Formula	Space group	Case	Theory	Remark	Result
TiPt₃Sb₅	#14	-	ML-r2SCAN+rVV10	-	bulk modulus B 127 GPa
Ga	#194	cobalt dissolved at low concentration	ML-DFT (r2SCAN)	-	solution energy E_sol (elemental solute reference) 0.36 eV
Cu₂Nb₈O₂₁	#12	-	ML-DFT (r2SCAN)	without LO-TO splitting	highest Γ-point phonon frequency 930 cm⁻¹
Pt	-	zirconium dissolved at low concentration	ML-DFT (r2SCAN)	-	solution energy E_sol (elemental solute reference) -4.37 eV
C₁₀H₁₄MgN₄O₈(1-10) slab	#2	-	ML-DFT (r2SCAN)	-	VBM depth below vacuum 6.10 eV
PdSb	#225	-	ML-DFT (r2SCAN)	-	estimated band gap 0.00 eV
Zr₂Co₂Mg	#127	-	ML-DFT (r2SCAN)	-	G 47.1 GPa
amorphous Ta38Si35Al27 oxynitride with 7% N	-	-	ML-DFT (r2SCAN)	a learned potential made the glass	energy of formation -2.81 eV/atom
KTaO₃/Ba₀.₅Sr₀.₅ZrO₃ heterostructure, pseudomorphic on SrSn₀.₅Ti₀.₅O₃(001)	-	-	an ML model of a dielectric-dependent hybrid+SOC	this method failed a lab check	CBO (Ba₀.₅Sr₀.₅ZrO₃ − KTaO₃) 1.55 eV
AlN(11-20) (P6₃mc)/Te₂O₅(001) (P2₁) heterostructure	-	-	ML-r2SCAN+rVV10 with HSE06 band edges	-	VBO (AlN − Te₂O₅) 0.77 eV
RaSr3Sn4O12	Pm	-	ML-DFT (r2SCAN)	-	me* 0.31 m₀
CaGeSe2	P21/m	Se vacancy, in the growth that favours it most	ML-r2SCAN+rVV10 with HSE06 band edges	further charges may be stable	formation energy for EF in the middle of the band gap 2.01 eV